Values estimated by a neural network for materials that may not exist (not first-principles results):

When a film of Os(0001) on trigonal SiO<sub>2</sub>(10-11), coincidence cell 2 is calculated with ML-r2SCAN+rVV10 with HSE06 band edges (remark: this method failed a lab check), the n-SBH is 3.77 eV.
We ran ML-HSE06 on rhombohedral S<sub>3</sub>Sc<sub>2</sub> (space group R-3) and found that its predicted band gap is 2.44 eV.
When the monoclinic C<sub>19</sub>Os<sub>5</sub>Sc<sub>15</sub>(001) surface (space group P2/m) is calculated with ML-r2SCAN+rVV10, the E<sub>surf</sub> is 2.05 J m⁻².
We ran ML-HSEsol on CdGaPS (space group P3m1) (remark: without LO-TO splitting) and found that its top zone-centre optical mode is 366 cm⁻¹.
When ZrNi2 (space group Pnma) is calculated with ML-r²SCAN, the electrical resistivity at 300 K is 41.8 uOhm cm.
When amorphous As22S78 is calculated with ML-r2SCAN+D3 (remark: a learned potential made the glass), the energy of formation is 0.01 eV atom⁻¹.
We ran ML-r²SCAN on monoclinic Ge<sub>2</sub>Pt<sub>4</sub>Rh<sub>3</sub> (space group C2/m) and found that its plasma energy is 3.48 eV.
We ran ML-r2SCAN+rVV10 on amorphous C49H51 at 1.679 g/cm³ (remark: a learned potential made the glass) and found that its Young's modulus (Y) is 82 GPa.